Surrogate-model predictions for known or invented materials:

With ML-r2SCAN with HSE06's shift, we obtain for amorphous Ge28La12Te44Se16 (remark: a learned potential made the glass; this method failed a lab check) a predicted Tauc gap of 0.8 eV.

With ML-r2SCAN+rVV10, we obtain for TaN (11-20) [P-62m] deposited on cuprite Cu$_2$O (110) (remark: this method failed a lab check) an interfacial work of separation of 1.6 J/m^2.

Calculations on TiRhPdCa in I-4m2 with ML-r²SCAN yield a predicted electronic band gap of 0.0 eV.

With ML-r²SCAN, we obtain for amorphous Sc53Hf47 oxide (remark: a learned potential made the glass) a static dielectric constant ε$_0$ of 20.

Calculations on Sr (001) deposited on LiF (001) with ML-r2SCAN+rVV10 (remark: this method failed a lab check) yield an interfacial work of separation of 0.2 J/m^2.

Calculations on B$_{16}$Co$_{21}$Fe$_{58}$Ni$_5$ amorphous alloy with ML-r²SCAN (remark: a learned potential made the glass) yield a dens. of 7.7 g/cc.

With ML-r2SCAN+rVV10, we obtain for Hf (0001) deposited on LaPO$_4$ (010) (remark: this method failed a lab check) an interfacial work of separation of 1.2 J/m^2.

Calculations on a neutral copper monovacancy in CuBr$_2$ (cupric bromide) in I4$_1$/acd (under copper-rich conditions) with ML-r2SCAN+rVV10 yield a defect formation energy of 1.9 eV.